Approximate values from a learned model for known or invented materials (not calculations).

ML-HSE06 with spin–orbit coupling gives the Al₀.₈₇₅Ga₀.₁₂₅As₀.₅₆₂₅P₀.₄₃₇₅–In₀.₄₃₇₅Al₀.₀₆₂₅Ga₀.₅As heterointerface on a (001) GaAs substrate (remark: this method failed a lab check) a conduction band discontinuity ΔE_c (positive if higher in In₀.₄₃₇₅Al₀.₀₆₂₅Ga₀.₅As) of -0.23 eV.

ML-HSE06 with spin–orbit coupling gives In0.625Al0.375P/Zn0.3125Mg0.6875S0.8125Te0.1875 on InP(001) (remark: this method failed a lab check) a conduction band discontinuity ΔE_c (positive if higher in Zn₀.₃₁₂₅Mg₀.₆₈₇₅S₀.₈₁₂₅Te₀.₁₈₇₅) of 0.17 eV.

ML-HSE06 with spin–orbit coupling predicts that the Cd₀.₇₅Mg₀.₂₅S–Hg₀.₁₈₇₅Cd₀.₁₈₇₅Mg₀.₆₂₅S₀.₉₃₇₅Te₀.₀₆₂₅ heterointerface on a (110) InP substrate (remark: this method failed a lab check) has a conduction band discontinuity ΔE_c (positive if higher in Hg₀.₁₈₇₅Cd₀.₁₈₇₅Mg₀.₆₂₅S₀.₉₃₇₅Te₀.₀₆₂₅) of 0.05 eV.

ML-HSE06 with spin–orbit coupling gives the Zn₀.₈₁₂₅Mg₀.₁₈₇₅S₀.₀₆₂₅Se₀.₉₃₇₅–ZnSe heterointerface on a (110) GaAs substrate (remark: this method failed a lab check) a conduction band discontinuity ΔE_c (positive if higher in ZnSe) of -0.05 eV.

ML-HSE06 with spin–orbit coupling gives Al0.0625Ga0.9375As0.375P0.625/Al0.9375Ga0.0625As on GaAs(001) (remark: this method failed a lab check) a conduction band discontinuity ΔE_c (positive if higher in Al₀.₉₃₇₅Ga₀.₀₆₂₅As) of -0.08 eV.

ML-HSE06 with spin–orbit coupling predicts that Al0.25Ga0.75Sb/InSb on GaSb(001) (remark: this method failed a lab check) has a conduction band discontinuity ΔE_c (positive if higher in InSb) of -0.35 eV.

ML-HSE06 with spin–orbit coupling gives the Hg₀.₀₆₂₅Cd₀.₉₃₇₅S–In₀.₈₁₂₅Ga₀.₁₈₇₅P heterointerface on a (001) ZnTe substrate (remark: this method failed a lab check) a conduction band discontinuity ΔE_c (positive if higher in In₀.₈₁₂₅Ga₀.₁₈₇₅P) of 0.18 eV.

ML-HSE06 with spin–orbit coupling predicts that the CdSe₀.₀₆₂₅Te₀.₉₃₇₅–CdTe heterointerface on a (001) CdTe substrate (remark: this method failed a lab check) has a conduction band discontinuity ΔE_c (positive if higher in CdTe) of 0.08 eV.